| Formula | Symmetry | Method | ZPE [meV per atom] |
|---|---|---|---|
| Ba2Bi2Pr | Cmc21 | ML-r2SCAN+rVV10 | 13.7 |
| Hf3N15SbZn2Zr6 | C2/c | ML-DFT-r2SCAN | 66.4 |
| Bi8Ge3O19 | Cmc21 | ML-DFT-r2SCAN | 57.5 |
| CuNb2TaTe12V3 | Pm | ML-r2SCAN+rVV10 | 24.9 |
| HgMg7Te8 | F-43m | ML-r2SCAN+rVV10 | 27.8 |
| Ba2CaH12N6 | P21/c | ML-DFT-r2SCAN | 193 |
| Ca2Hf7O16 | R-3 | ML-DFT-r2SCAN | 65.4 |
| ordered Mg0.5Cd0.5Te | I-42d | ML-r2SCAN+rVV10 | 24.4 |
| Mn2MoO8Pb | C2/m | ML-r2SCAN+U | 66.8 |
| BaFePO6 | P312 | ML-DFT-r2SCAN | 79 |
| C2GaLiO7Zn | Pmn21 | ML-DFT-r2SCAN | 101 |
| K3Ta(O2)4 | I-42m | ML-DFT-r2SCAN | 59.8 |
| GaO6Sb3 | Cmc21 | ML-DFT-r2SCAN | 58.7 |
| Cu2GaS3ScSe | P1 | ML-DFT-r2SCAN | 36.1 |
| Be2Mn3P4 | C2/m | ML-r2SCAN+rVV10 | 57.7 |
| La10Pb3Sb3 | P-62m | ML-DFT-r2SCAN | 15.5 |